AlN/In0.1875Al0.75Ga0.0625N heterojunction, coherently strained to (0001)-oriented AlN by ML-HSE06 + SOC (remark: this method failed a lab check) => hole barrier from the first layer into the second -0.54 eV
ZnCdSe (Zn content 56.25%)/Zn0.75Mg0.25S0.125Te0.875 heterojunction, coherently strained to (001)-oriented ZnTe by ML-HSE06 + SOC (remark: this method failed a lab check) => hole barrier from the first layer into the second -0.45 eV
InP/In0.625Al0.1875Ga0.1875As heterojunction, coherently strained to (001)-oriented GaSb by ML-HSE06 + SOC (remark: this method failed a lab check) => hole barrier from the first layer into the second -0.26 eV
Si/Si0.6875Ge0.1875Sn0.125 heterojunction, coherently strained to (001)-oriented Si0.75Ge0.25 by ML-HSE06 + SOC (remark: this method failed a lab check) => hole barrier from the first layer into the second -0.53 eV
InGaAs (In content 25%)/InAlAs (In content 25%) heterojunction, coherently strained to (001)-oriented In0.375Al0.625As by ML-HSE06 + SOC (remark: this method failed a lab check) => hole barrier from the first layer into the second 0.42 eV
GaAsSb (Sb content 43.75%)/Al0.1875Ga0.8125As0.5625Sb0.4375 heterojunction, coherently strained to (001)-oriented GaAs by ML-HSE06 + SOC (remark: this method failed a lab check) => hole barrier from the first layer into the second 0.08 eV
In0.5Al0.25Ga0.25Sb/In0.5625Al0.3125Ga0.125Sb on In0.9375Ga0.0625Sb(001) by ML-HSE06 + SOC (remark: this method failed a lab check) => hole barrier from the first layer into the second 0.05 eV
GaAsP (P content 37.5%)/AlGaAs (Al content 50%) heterojunction, coherently strained to (110)-oriented GaAs by ML-HSE06 + SOC (remark: this method failed a lab check) => hole barrier from the first layer into the second 0.17 eV
SiGe (Ge content 25%)/SiGe (Ge content 40.625%) heterojunction, coherently strained to (001)-oriented Si by ML-HSE06 + SOC (remark: this method failed a lab check) => hole barrier from the first layer into the second -0.16 eV
HgZnSe (Hg content 18.75%)/Al0.25Ga0.75As0.0625Sb0.9375 heterojunction, coherently strained to (001)-oriented GaAs by ML-HSE06 + SOC (remark: this method failed a lab check) => hole barrier from the first layer into the second -1.58 eV
AlPSb (Sb content 50%)/Al0.5625Ga0.4375As0.25Sb0.75 heterojunction, coherently strained to (110)-oriented InP by ML-HSE06 + SOC (remark: this method failed a lab check) => hole barrier from the first layer into the second -0.60 eV
In0.8125Ga0.1875As0.5625P0.4375/AlGaAs (Al content 68.75%) heterojunction, coherently strained to (001)-oriented InP by ML-HSE06 + SOC (remark: this method failed a lab check) => hole barrier from the first layer into the second 0.06 eV
In0.125Ga0.875As0.1875Sb0.8125/Zn0.75Mg0.25S0.5625Se0.4375 heterojunction, coherently strained to (001)-oriented GaAs by ML-HSE06 + SOC (remark: this method failed a lab check) => hole barrier from the first layer into the second 2.37 eV
In0.25Ga0.75P0.375Sb0.625/In0.625Al0.375As on InP(001) by ML-HSE06 + SOC (remark: this method failed a lab check) => hole barrier from the first layer into the second 0.65 eV
Zn0.1875Cd0.8125Se/In0.3125Al0.6875As on In0.3125Ga0.6875As(001) by ML-HSE06 + SOC (remark: this method failed a lab check) => hole barrier from the first layer into the second -0.45 eV
GaAsSb (Sb content 43.75%)/GaAs0.5P0.25Sb0.25 heterojunction, coherently strained to (001)-oriented Si by ML-HSE06 + SOC (remark: this method failed a lab check) => hole barrier from the first layer into the second 0.30 eV